# ML estimates for possibly hypothetical materials (not first-principles results)

Calculations on InBiTeO₆ [P2₁] with ML-r²SCAN yield an electronic contribution to the dielectric constant of 4.87.

With ML-r²SCAN+U and HSE06, we obtain for LiBaScF6 [P-3m1] an electronic contribution to the dielectric constant of 2.12.